CsNaTe (space group P4/nmm), Au on Te's site; ML-r2SCAN+rVV10 with HSE06 band edges (remark: further charges may be stable); transition level above valence band (+1/0): 0.8 eV
cobalt monosilicide/gallium nitride (10-10) interface; ML-DFT-r2SCAN; interface energy: 2.1 J/m²
ZrRuSi/H-terminated diamond(001) interface; ML-DFT-r2SCAN; interface energy: 2.1 J/m²
La3Mg2Sc4Al12Pt3 (space group F-43m); ML-r2SCAN, quasi-harmonic to first order; mean linear thermal expansion at 300 K by r2SCAN: 12 10⁻⁶/K
Mg3NP (space group Pm-3m), neutral V_N, nitrogen-rich environment; ML-DFT-r2SCAN; formation energy: 4.5 eV
Al2Pd9Y (space group P4/mmm); ML-DFT-r2SCAN; shear modulus: 51 GPa
CeLaO2Te (space group I4mm); ML-r2SCAN+U; hole mass: 21 m_e
cubic copper tantalum selenide (100)/orthorhombic molybdenum diphosphide (111) stack; ML-r2SCAN+rVV10 (remark: this method failed a lab check); work of separation: 0.9 J/m²